Estimates, from a fitted model

Columns: ML-estimated lattice parameter a [Å]; ML-estimated room-temperature thermal conductivity [W/(m K)]; ML-estimated hardness [GPa]; ML-estimated bulk modulus [GPa]; ML-estimated Debye temperature [K]
cubic Yb0.9Gd0.1Co2H4.3 (space group Fd-3m, #227): 6.96 6.5 5.4 99 401
hexagonal TbCr6Sn6 (space group P6/mmm, #191): 5.604 3.2 3.8 87 343
rhombohedral Sr3CoFeO6 (space group R-3c, #167): 9.40 2.2 7.4 133 393
Ba2Ca2AlF11 (space group P32): 7.61 1.6 2.3 63 357
rhombohedral Pr3Cu9(OH)19Cl8 (space group R-3, #148): 8.02 1.9 3.0 47.1 337
tetragonal YCu8.63Ga3.37 (space group I4/mmm, #139): 7.74 37 6.1 121 345
Ni5Tl0.7Sn0.3Si (space group P4/mmm): 4.186 20 4.4 165 357
cubic HfCu0.15Cr1.85 (space group Fd-3m, #227): 8.21 9 9 160 352
tetragonal TbPtAs5 (space group P4/mmm, #123): 5.182 7.1 4.9 100 278
tetragonal KCuS (space group P4/nmm, #129): 4.118 1.8 1.1 36.2 284
hexagonal Rb6BiSb (space group P6_3/mmc, #194): 7.40 0.64 0.50 12.0 121
hexagonal CaB2Co3 (space group P6/mmm, #191): 5.049 18 14 182 601
rhombohedral Mn0.03Fe0.97CuO2 (space group R-3m, #166): 3.102 6.5 5.3 153 422
cubic CaSr3V4O12 (space group Im-3, #204): 5.939 2.8 12 179 586
PrW6O12 (space group I4/m): 8.60 4.4 14 194 405
rhombohedral TbAl3B4S12 (space group R32, #155): 12.12 1.9 4.0 57 361
tetragonal CaAl4Si2Ru (space group P4/mmm, #123): 5.327 16 6.0 96 459
trigonal Ag3Co(CAs)6 (space group P-31m, #162): 7.77 3.0 3.8 35.4 210
hexagonal LaO5 (space group P6/mmm, #191): 6.76 1.8 3.3 53 298
Ag2PdS3F (space group I4/mmm): 7.58 1.4 1.5 44.1 186
cubic RbHPd3 (space group Pm-3m, #221): 4.281 32 2.5 80 225
cubic La5Au (space group F-43m, #216): 10.04 2.8 1.0 33.8 143
trigonal NaB0.95Y0.05F4 (space group P3_121, #152): 7.07 2.6 1.6 16.2 280
ScMo6 (space group R-3m): 4.756 60 5.0 217 397
hexagonal Dy0.95Gd0.05RhZn (space group P-62m, #189): 7.45 18 4.4 102 227
cubic LiCa2Sn4InO12 (space group Pm-3m, #221): 5.634 3.5 9 157 509
Tm2CdSe0.4S3.6 (space group Fd-3m): 11.23 2.5 2.9 73 238
tetragonal ZrSi0.8Re0.2O4 (space group I4_1/amd, #141): 7.68 7.7 15 220 614
cubic Sm3Al3In2O12 (space group Ia-3d, #230): 12.92 4.7 13 167 527
tetragonal EuRhAl4Ge2 (space group P4/mmm, #123): 4.269 13 5.4 84 340
Ba3In2(ORb)12 (space group Ia-3d): 10.07 0.8 2.0 39.2 216
tetragonal ZrGaSe (space group P4/nmm, #129): 3.691 12 4.2 105 356